Properties predicted by machine learning for materials that may not exist (not first-principles results).

* two-layer ZrSeS slab: ML-r2SCAN+rVV10 (remark: this method failed a lab check) work of separation 0.278 J/m²
* melt-quenched amorphous GeTeSeS (atomic ratio Ge:Te:Se:S = 19:8:35:38): ML-r2SCAN+rVV10 (remark: a learned potential made the glass) formation energy -0.11 eV/atom
* Sc₂S₃ in Fddd, arsenic replacing sulfur: ML-DD-RSH-CAM (remark: further charges may be stable) transition level above valence band (0/-1) 1.24 eV
* a-SiO₂ with an AlRu overlayer: ML-r²SCAN (remark: a learned potential made the glass; this method failed a lab check) effective work function 4.03 eV
* Nb₂CoAl₃ in P6₃/mmc: ML-r²SCAN bulk modulus 167 GPa
* LaRh₃/SiGe(001) Schottky junction: ML-r2SCAN with HSE06 band edges (remark: this method failed a lab check) electron barrier 0.68 eV
* Ni host with C solute at T = 600 K: ML-r²SCAN free energy of segregation to grain boundaries -0.81 eV
* Ba₃B₂N₄ in Immm: ML-r²SCAN mean electron effective mass 0.67 m_e